Surrogate-model predictions

compound & theory & remark & work of separation [J/m2] \\
\hline
P4/nmm InBi(102) on P63/mmc Mg(10-10) & ML-predicted r²SCAN+rVV10 & - & 0.98 \\
Pm-3n W(110) on C2221 Y3TaO7(100) & ML-predicted r²SCAN+rVV10 & this method failed a lab check: work of separation & 2.53 \\
Im-3m Li(110) on P-3m1 BaMg2Sb2(0001) & ML-predicted r²SCAN+rVV10 & this method failed a lab check: work of separation & 0.96 \\
Fm-3m ZrB12(110) on Fd-3m Gd2Sn2O7(110) & ML-predicted r²SCAN+rVV10 & this method failed a lab check: work of separation & 1.97 \\
Rh(001)/Sc2Si2O7(110) (thortveitite structure) & ML-predicted r²SCAN+rVV10 & this method failed a lab check: a work of adhesion's change between two substrates & 1.24 \\
α-V3S(100)/cubic NbO(100) interface & ML-predicted r²SCAN+rVV10 & - & 3.5 \\
cubic RuAl(100)/orthorhombic BaTiO3(100) interface & ML-predicted r²SCAN+rVV10 & this method failed a lab check: work of separation & 2.63 \\
hexagonal Zn(0001)/CsCl-type PrHg(111) interface & ML-predicted r²SCAN+rVV10 & - & 1.75 \\
Pm-3m ScPd3(110) on Fd-3m La2Zr2O7(110) & ML-predicted r²SCAN+rVV10 & this method failed a lab check: work of separation & 1.42 \\
P42/mnm IrO2(110) on I4/mcm Ni2B(101) & ML-predicted r²SCAN+rVV10 & - & 2.98 \\
hexagonal Nb4AlC3(0001)/wurtzite-derived Mg2PN3(100) interface & ML-predicted r²SCAN+rVV10 & this method failed a lab check: work of separation & 1.63 \\
orthorhombic V2B3(010)/rhombohedral CsGeI3(11-20) interface & ML-predicted r²SCAN+rVV10 & this method failed a lab check: work of separation & 2.04 \\
fcc Pd(100)/orthorhombic ScGe2(021) interface & ML-predicted r²SCAN+rVV10 & - & 3.76 \\
rock-salt NdTe(100)/hexagonal NbN(10-10) interface & ML-predicted r²SCAN+rVV10 & - & 1.61 \\
Zr(0001)/SnO(001) (litharge structure) & ML-predicted r²SCAN+rVV10 & this method failed a lab check: a work of adhesion's change between two substrates & 1.53 \\
trigonal Sm2O2Se(01-11)/orthorhombic SrCO3(001) interface & ML-predicted r²SCAN+rVV10 & - & 0.56 \\